These calculated values have been blurred a little, so none is exact

Compound & System & Theory & Remark & Result \\
\hline
monoclinic ZrO2 & first-neighbour pair formed by the La_Zr substitutional defect and substitutional Ga on the Zr site & approximate HSE06 & the host may rearrange around Ga_Zr–La_Zr(+1); a lower state of Ga_Zr–La_Zr(+1) may be missing; the host may rearrange around Ga_Zr–La_Zr(0) & distance of the +1/0 level below the conduction band 4.92 eV \\
baddeleyite-type HfO2 & single F interstitial directly beside a single Ba atom replacing Hf & approximate HSE06 & Ba_Hf–F_i can rearrange into a lower defect & transition level below conduction band (-1/-3) 2.96 eV \\